These calculated values have been blurred a little, so none is exact.

The approximate HSE06 (+1/+2) double donor level above the valence band for the vacancy-vacancy pair (VAl–VN) in wurtzite aluminum nitride (P63mc) is about 0.96 eV.
The approximate HSE06 functional places the barrier to long-range migration in three dimensions for Br migration by the interstitial mechanism in Y3Al5O12 (Ia-3d, garnet, charge +1) at about 1.0 eV.
The table lists the approximate r²SCAN ΔEm ([0 0 1] direction) for migration of the In_Hf–V_Hf pair in hafnium oxide (P21/c, monoclinic, charge state -5) (remark: The guest and the vacancy have formal charges of one sign, so they may repel, and be kept together only by the definition) as 3.02 eV.
When the In-vacancy pair (InZn–VO) in wurtzite zinc oxide is treated with approximate HSE06, the metastable (+2/+3) triple donor level above the valence band is 1.26 eV.
For Ar migration by the interstitial mechanism in InGaZnO4 (P2/m, ordered crystalline, charge 0), the approximate r²SCAN ΔEm ([0 1 0] direction) is 1.12 eV.
For Cu as an interstitial at the interface of In0.5Ga0.5P on GaAs(001) (1.56×10¹⁴ per cm²), we find the approximate r²SCAN ΔE_seg (GaAs bulk → interface) to be about -0.20 eV.
The approximate r²SCAN prediction for the ΔE_seg (Si0.5Ge0.5 bulk → interface) of the Si0.5Ge0.5/Ge(001) heterojunction with an interfacial Ge or Si atom replaced by Zn (0.78×10¹⁴ per cm²) (remark: the alloy is an ordered stand-in) is about -0.30 eV.
Density functional theory with approximate r²SCAN puts the lowest energy found relative to the nearest-neighbour configuration for defects 5.92 Å apart in charge state -2 for the C-C pair (CAs–CAs) in CuAu-I ordered GaInAs2 (an ordered alloy) at about -0.06 eV.
